Surrogate-model predictions for materials that may not exist (not simulated directly)

ML-r²SCAN with HSE06's shift run on amorphous Nb89Si8La3 oxide (remark: a learned potential made the glass; this method failed a lab check) finished: predicted Tauc optical gap = 4.20 eV
ML-r²SCAN run on TmWO4Cl [P-1] (remark: without LO-TO splitting) finished: highest optical phonon frequency at Γ = 1002 1/cm
ML-r²SCAN run on (21-2)-oriented MnNb3N2 surface [Pc, monoclinic] finished: specific surface energy = 2.26 J m-2
ML-RPBE run on (0001)-oriented Hg2Nb2Hf2N3 surface [P-3m1, trigonal] finished: RPBE adsorption energy of CO = -0.07 eV